{"formula": "interface between Au3Zn and c-BN(001)", "xc": "ML-DFT (r2SCAN)", "energy per unit interface area [J m-2]": 4.72}